Surrogate-model predictions

| compound | symmetry | case | method | remark | result |
|---|---|---|---|---|---|
| θ-Al2O3 | C2/m | C interstitial paired with interstitial H | surrogate HSE06 | shallow levels aren't counted | transition level above valence band (+1/0) 3.62 eV |
| Si | - | complex formed by vanadium in an interstitial position and a monovacancy | ML-DFT-HSE06 | shallow levels aren't counted | (+/0) CTL above the VBM 0.35 eV |